* non-crystalline Nb17Hf10.3Sr4.8O67.9: ML-r2SCAN+rVV10 (remark: a learned potential made the glass) ΔEf -3.2 eV per atom
* non-crystalline germanium-silicon-tellurium-selenium (31 at.% Ge, 34 at.% Si, 15 at.% Te and 20 at.% Se): ML-r2SCAN+rVV10 (remark: a learned potential made the glass) ΔEf 0.0 eV per atom
* non-crystalline gallium-tellurium-selenium (19 at.% Ga, 26 at.% Te and 55 at.% Se): ML-r2SCAN+rVV10 (remark: a learned potential made the glass) ΔEf -0.2 eV per atom
* non-crystalline Ti11.7Sn11.1Ga6Ta4.7O66.4: ML-r2SCAN+rVV10 (remark: a learned potential made the glass) ΔEf -2.6 eV per atom
* amorphous C46H34Si20 at 1.772 g/cm³: ML-r2SCAN+rVV10 (remark: a learned potential made the glass) ΔEf 0.2 eV per atom
* non-crystalline Bi18.2P15.5O66.2: ML-r2SCAN+rVV10 (remark: a learned potential made the glass) ΔEf -1.9 eV per atom
* non-crystalline Ge27.3B7.3O65.5: ML-r2SCAN+rVV10 (remark: a learned potential made the glass) ΔEf -1.9 eV per atom
* non-crystalline Nb20Zn6.8Hf5.5O67.7: ML-r2SCAN+rVV10 (remark: a learned potential made the glass) ΔEf -2.8 eV per atom
* amorphous Ca73La27 oxide: ML-r2SCAN+rVV10 (remark: a learned potential made the glass) ΔEf -3.1 eV per atom
* non-crystalline La25.6Al9.2Bi5.2O60: ML-r2SCAN+rVV10 (remark: a learned potential made the glass) ΔEf -3.3 eV per atom
* amorphous Zr68Zn32 oxide: ML-r2SCAN+rVV10 (remark: a learned potential made the glass) ΔEf -3.2 eV per atom
* amorphous magnesium-nickel-phosphorus (48 at.% Mg, 28 at.% Ni and 24 at.% P): ML-r²SCAN (remark: a learned potential made the glass) ΔEf -0.4 eV per atom